Rough figures, taken from calculations and perturbed at random.

At the approximate r2SCAN meta-GGA level, the lowest energy found relative to the nearest pair (charge -1, 4.52 Å apart) for a substitutional boron atom adjacent to a substitutional carbon atom in c-silicon is about -0.62 eV.
Using approximate HSE06+SOC, we find that the segregation energy from the bulk for Ga for Si in plane 1 (site 3, with 1 Ti and 3 Si as neighbours) at a contact of amorphous Ti0.33Si0.67 on Si, sample 4 is -1.13 eV.
Entry for Zr-doped W at 650 K: approximate r2SCAN meta-GGA segregation energy at the deepest site = about -0.81 eV.
In this work, the conduction offset (film less substrate) for a CaI₂(0001)/hexagonal BN(0001) heterostructure at the approximate r²SCAN+rVV10 with HSE06 band edges level is about -1.58 eV.
When diffusion of interstitial hydrogen in zincblende zinc telluride (q=+1) is treated with approximate r2SCAN meta-GGA, the migration barrier (in all three dimensions) is 1.0 eV.
When a Σ11(113) grain boundary in Rh with B for its tight atom is treated with approximate r²SCAN (Ansatz, on a learned potential's structure, mesh ang: 24), the segregation energy per defect is about -0.3 eV.
Checked the approximate HSE06 hybrid DFT binding energy (positive if they attract) (between neutral defects) for N on O's site next to Sc on Zr's site in monoclinic ZrO2 (P21/c) (remark: N_O–Sc_Zr(0) is lower with its parts further apart) and got 1.26 eV.
Density functional theory with approximate r²SCAN+rVV10 with HSE06 band edges puts the hole barrier from the lower sheet into the upper for a GaSe/WTeS heterobilayer (remark: this method failed a lab check: barrier for holes) at 0.4 eV.
Within approximate r2SCAN meta-GGA, the transition level above valence band (+1/0) for niobium at the zirconium position adjacent to a zirconium vacancy in monoclinic zirconium oxide (remark: the host may rearrange around Nb_Zr–v_Zr(+1); the host may rearrange around Nb_Zr–v_Zr(0)) comes to 0.89 eV.
Result for In migration by the vacancy mechanism in BAs (F-43m, zinc-blende, on B's site, paired with a vacancy of B, charge -3) (remark: The r2SCAN search in 216 sites also met a path whose top is at only about 3.4 eV), approximate HSE06 hybrid DFT level, top of the highest hop in which the guest moves: about 1.59 eV.
For the Ge–Si₀.₃₁₂₅Ge₀.₅₉₃₇₅Sn₀.₀₉₃₇₅ heterointerface, coherently strained to (001)-oriented Ge, the approximate HSE06+SOC hole barrier from the first layer into the second is about 0.0 eV.
The hole barrier from the lower sheet into the upper that approximate r²SCAN+rVV10 with HSE06 band edges assigns to a WSeS/Mo₀.₅W₀.₅S₂ heterobilayer (remark: this method failed a lab check: barrier for holes) is about -0.13 eV.
